RbNaKBr3 (space group P21/m, no. 11) was studied in ML-r2SCAN+rVV10, where its hole effective mass m_h* equals 5.4 m₀. Within ML-r2SCAN+U, CoLa2SrO6 (space group P21, no. 4) is found to have a hole effective mass m_h* of 6.7 m₀.